Within ML-r2SCAN with HSE06's shift, amorphous AlHfON (20.3 at.% Al, 18 at.% Hf, 51.8 at.% O and 9.9 at.% N) (remark: a learned potential made the glass; this method failed a lab check) is found to have an estimated optical band gap (Tauc) of 4.48 eV.

amorphous SiMgZrON (25.2 at.% Si, 14 at.% Mg, 5.9 at.% Zr, 12.6 at.% O and 42.3 at.% N) was studied in ML-r2SCAN with HSE06's shift (remark: a learned potential made the glass; this method failed a lab check), where its estimated optical band gap (Tauc) equals 3.66 eV.

Within ML-r2SCAN with HSE06's shift, amorphous Ge–Te–Se (17 at.% Ge, 35 at.% Te and 48 at.% Se) (remark: a learned potential made the glass; this method failed a lab check) is found to have an estimated optical band gap (Tauc) of 1.04 eV.

Within ML-r2SCAN with HSE06's shift, amorphous niobium lanthanum oxide (La/(Nb+La) = 0.5) (remark: a learned potential made the glass; this method failed a lab check) is found to have an estimated optical band gap (Tauc) of 4.62 eV.

Within ML-r2SCAN with HSE06's shift, amorphous tantalum silicon bismuth oxide (Si/(Ta+Si+Bi) = 0.19, Bi/(Ta+Si+Bi) = 0.12) (remark: a learned potential made the glass; this method failed a lab check) is found to have an estimated optical band gap (Tauc) of 4.64 eV.

amorphous La59Zr41 oxide was studied in ML-r2SCAN with HSE06's shift (remark: a learned potential made the glass; this method failed a lab check), where its estimated optical band gap (Tauc) equals 5.18 eV.

Within ML-r2SCAN with HSE06's shift, amorphous S61B25P14 oxide (remark: a learned potential made the glass; this method failed a lab check) is found to have an estimated optical band gap (Tauc) of 6.82 eV.

Within ML-r2SCAN with HSE06's shift, amorphous SiCaON (35.8 at.% Si, 3.5 at.% Ca, 31.5 at.% O and 29.1 at.% N) (remark: a learned potential made the glass; this method failed a lab check) is found to have an estimated optical band gap (Tauc) of 5.14 eV.

amorphous lanthanum magnesium lithium oxide (Mg/(La+Mg+Li) = 0.16, Li/(La+Mg+Li) = 0.08) was studied in ML-r2SCAN with HSE06's shift (remark: a learned potential made the glass; this method failed a lab check), where its estimated optical band gap (Tauc) equals 4.87 eV.

Within ML-r2SCAN with HSE06's shift, amorphous Ge–Te–S (21 at.% Ge, 13 at.% Te and 66 at.% S) (remark: a learned potential made the glass; this method failed a lab check) is found to have an estimated optical band gap (Tauc) of 1.73 eV.

amorphous tantalum yttrium oxide (Y/(Ta+Y) = 0.24) was studied in ML-r2SCAN with HSE06's shift (remark: a learned potential made the glass; this method failed a lab check), where its estimated optical band gap (Tauc) equals 4.78 eV.

amorphous aluminum barium oxide (Ba/(Al+Ba) = 0.19) was studied in ML-r2SCAN with HSE06's shift (remark: a learned potential made the glass; this method failed a lab check), where its estimated optical band gap (Tauc) equals 5.60 eV.

amorphous Al47Ca42P11 oxide was studied in ML-r2SCAN with HSE06's shift (remark: a learned potential made the glass; this method failed a lab check), where its estimated optical band gap (Tauc) equals 5.72 eV.

amorphous gallium zinc oxide (Zn/(Ga+Zn) = 0.29) was studied in ML-r2SCAN with HSE06's shift (remark: a learned potential made the glass; this method failed a lab check), where its estimated optical band gap (Tauc) equals 2.98 eV.

amorphous BAlON (27.9 at.% B, 16.4 at.% Al, 34 at.% O and 21.7 at.% N) was studied in ML-r2SCAN with HSE06's shift (remark: a learned potential made the glass; this method failed a lab check), where its estimated optical band gap (Tauc) equals 5.13 eV.

Within ML-r2SCAN with HSE06's shift, amorphous HfAlON (34 at.% Hf, 4.2 at.% Al, 36.4 at.% O and 25.3 at.% N) (remark: a learned potential made the glass; this method failed a lab check) is found to have an estimated optical band gap (Tauc) of 3.46 eV.

amorphous phosphorus silicon zirconium oxide (Si/(P+Si+Zr) = 0.26, Zr/(P+Si+Zr) = 0.08) was studied in ML-r2SCAN with HSE06's shift (remark: a learned potential made the glass; this method failed a lab check), where its estimated optical band gap (Tauc) equals 6.14 eV.

amorphous Ti68Cr32 oxide was studied in ML-r2SCAN with HSE06's shift (remark: a learned potential made the glass; this method failed a lab check), where its estimated optical band gap (Tauc) equals 3.75 eV.

amorphous aluminum lanthanum boron oxide (Al₀.₅₁La₀.₄₂B₀.₀₇O₁.₅) was studied in ML-r2SCAN with HSE06's shift (remark: a learned potential made the glass; this method failed a lab check), where its estimated optical band gap (Tauc) equals 5.83 eV.

amorphous zirconium lanthanum germanium oxide (La/(Zr+La+Ge) = 0.28, Ge/(Zr+La+Ge) = 0.17) was studied in ML-r2SCAN with HSE06's shift (remark: a learned potential made the glass; this method failed a lab check), where its estimated optical band gap (Tauc) equals 5.25 eV.

amorphous indium magnesium zinc aluminum oxide (Mg/(In+Mg+Zn+Al) = 0.21, Zn/(In+Mg+Zn+Al) = 0.08, Al/(In+Mg+Zn+Al) = 0.03) was studied in ML-r2SCAN with HSE06's shift (remark: a learned potential made the glass; this method failed a lab check), where its estimated optical band gap (Tauc) equals 2.26 eV.

Within ML-r2SCAN with HSE06's shift, amorphous Al91La9 oxide (remark: a learned potential made the glass; this method failed a lab check) is found to have an estimated optical band gap (Tauc) of 6.28 eV.

amorphous zirconium aluminum tantalum lutetium oxide (Al/(Zr+Al+Ta+Lu) = 0.2, Ta/(Zr+Al+Ta+Lu) = 0.18, Lu/(Zr+Al+Ta+Lu) = 0.08) was studied in ML-r2SCAN with HSE06's shift (remark: a learned potential made the glass; this method failed a lab check), where its estimated optical band gap (Tauc) equals 5.00 eV.

Within ML-r2SCAN with HSE06's shift, amorphous hafnium tellurium niobium oxide (Te/(Hf+Te+Nb) = 0.39, Nb/(Hf+Te+Nb) = 0.15) (remark: a learned potential made the glass; this method failed a lab check) is found to have an estimated optical band gap (Tauc) of 3.92 eV.

amorphous Al53Si31Mg16 oxide was studied in ML-r2SCAN with HSE06's shift (remark: a learned potential made the glass; this method failed a lab check), where its estimated optical band gap (Tauc) equals 5.82 eV.

amorphous SiZrON (31.4 at.% Si, 5.1 at.% Zr, 44.4 at.% O and 19 at.% N) was studied in ML-r2SCAN with HSE06's shift (remark: a learned potential made the glass; this method failed a lab check), where its estimated optical band gap (Tauc) equals 4.18 eV.

Within ML-r2SCAN with HSE06's shift, amorphous silicon tantalum oxide (Ta/(Si+Ta) = 0.31) (remark: a learned potential made the glass; this method failed a lab check) is found to have an estimated optical band gap (Tauc) of 5.34 eV.

Within ML-r2SCAN with HSE06's shift, amorphous phosphorus hafnium oxide (Hf/(P+Hf) = 0.13) (remark: a learned potential made the glass; this method failed a lab check) is found to have an estimated optical band gap (Tauc) of 6.78 eV.

amorphous Hf69Si16Mg15 oxide was studied in ML-r2SCAN with HSE06's shift (remark: a learned potential made the glass; this method failed a lab check), where its estimated optical band gap (Tauc) equals 5.68 eV.

amorphous hafnium calcium aluminum zinc oxide (Ca/(Hf+Ca+Al+Zn) = 0.14, Al/(Hf+Ca+Al+Zn) = 0.13, Zn/(Hf+Ca+Al+Zn) = 0.08) was studied in ML-r2SCAN with HSE06's shift (remark: a learned potential made the glass; this method failed a lab check), where its estimated optical band gap (Tauc) equals 5.47 eV.

amorphous As–Sb–Se (8 at.% As, 25 at.% Sb and 67 at.% Se) was studied in ML-r2SCAN with HSE06's shift (remark: a learned potential made the glass; this method failed a lab check), where its estimated optical band gap (Tauc) equals 1.28 eV.

Within ML-r2SCAN with HSE06's shift, amorphous aluminum zirconium titanium oxide (Zr/(Al+Zr+Ti) = 0.28, Ti/(Al+Zr+Ti) = 0.08) (remark: a learned potential made the glass; this method failed a lab check) is found to have an estimated optical band gap (Tauc) of 4.48 eV.